Estimates, from a fitted model

For each compound: ML-estimated Debye temperature [K]; ML-estimated rigidity modulus [GPa]
lanthanum nickel zinc oxide (La₃Ni₂Zn₂O₃) 290 46.4
CeSi₂Ge₁₀ 320 45.8
GdGa₈Cu₄ intermetallic [P6/mmm, No. 191] 340 54
LiNi intermetallic 400 35.3
Li10Pb2.95In0.05 240 16.8
SrHgGeS₄ 220 19.5
Ta0.98B0.02RuSi 310 109
LaAl₂Ir₂ intermetallic 240 44.4
strontium yttrium copper oxide (SrY₂CuO₅) 450 67
GdMnO4Sr 430 70
O21C6Te2 300 14.8
LaCu₀.₂Ba₀.₈NiO₄ [I4/mmm, No. 139] 360 58
La3Zn4Pt3 180 21.1
cobalt aluminum germanide (Co₆AlGe) 410 69
CoS0.266Se1.064 340 48.9
Ir0.58Rh0.306Co0.054Se2 [Pa-3] 240 44.2